As7Ir8Zr4 (P2_1/m)'s ML-estimated volume per atom is 15.96 Å³.

AsLi9O21V6's ML-estimated enthalpy of formation is -2.45 eV/atom.

CeMnAl intermetallic (space group P4/nmm)'s ML-estimated lattice constant c is 5.83 Å.

VPd8's ML-estimated fusion temperature is 1700 K.

Nd2O5 (neodymium oxide)'s ML-estimated energy gap is 4.80 eV.

Y0.002Mg0.005Mn0.97Fe0.018CO3's ML-estimated heat conductivity is 2.5 W/(m K).

Nd5W4 intermetallic's ML-estimated elastic constant C44 is 15 gigapascals.

Lu5O2Si2's ML-estimated Debye temperature is 328 kelvin.

AlMgN3Si's ML-estimated energy gap is 5.57 eV.

CdSb2Se4's ML-estimated heat conductivity is 0.64 W/(m K).

Bi2Se2.2Te0.8's ML-estimated highest phonon frequency is 170 cm⁻¹.

CaO6PbSi2 [Cmcm]'s ML-estimated energy gap is 4.33 eV.